# Predictions of a model fitted to DFT (not calculations)

NaBaAgSiO4(110) slab (P213, no. 198), from the bulk band edges | ML-HSE06 | ionization potential 5.13 eV
magnesium stannide (111) [Fm-3m]/CaMg2Bi2(0001) [P-3m1] junction | ML-r2SCAN+rVV10 with HSE06 band edges | valence band lineup (film measured from the substrate) -0.04 eV
Be(0001) on ZrO2(100) (polar orthorhombic hafnia structure) | ML-r2SCAN+rVV10 (remark: this method failed a lab check) | W_sep 1.28 J/m²
tin niobate (100) [C2/c]/dicalcium silicide (100) [Pnma] interface | ML-r2SCAN+rVV10 (remark: this method failed a lab check) | W_sep 1.90 J/m²
Co41La52O7 glass (2.113 g/cc) | ML-r2SCAN+rVV10 (remark: a learned potential made the glass) | E_form -0.26 eV atom⁻¹
Na2BiSbSe4(10-1) slab (P21/c, no. 14) | ML-r²SCAN | surface energy 0.24 J/m²
Si0.69Ti0.31OxNy glass (N/(N+O) = 0.55) | ML-r²SCAN (remark: a learned potential made the glass) | ε(0) 11.4
Nb2AlC (P63/mmc) | ML-r²SCAN | average linear thermal expansion coefficient at 300 K 6.2 ppm/°C